Wherever a method is named below, the value is a machine-learned estimate of what it would give, not a calculation or measurement. Some random noise has been added.

Property: binding energy (separated minus paired, all defects neutral); system: a pair of adjacent defects in Y2O3 (Ia-3) comprising the Sb-on-O substitution and P substituting for O; ML-HSE06 value: 1.5 eV.
The ML-HSE06 result for the binding energy (cost of moving the two defects far apart, all species neutral) of β-Ga2O3 with substitutional P on the O site sitting right next to Au at a site normally held by Ga is 1.60 eV.
The short answer is that the ML-HSE06 binding energy (neutral pair relative to its separate neutral parts, positive if bound) for one Zr atom in an interstitial position with C occupying one O site as its nearest neighbour in Sc2O3 is 6.22 eV.
The predicted neutral-pair binding energy (positive when the pair is more stable than its separate neutral parts) for Hf0.5Zr0.5O2 in hafnia's polar orthorhombic form, with Hf and Zr in alternate (001) planes containing an extra Sc atom between lattice sites and the Pt_Zr substitutional defect as nearest neighbours, using ML-HSE06, is 6.79 eV.
The neutral-pair binding energy (positive when the pair is more stable than its separate neutral parts) for the Ti interstitial captured by the O vacancy in zircon, ZrSiO4, according to ML-HSE06, is about 2.78 eV.
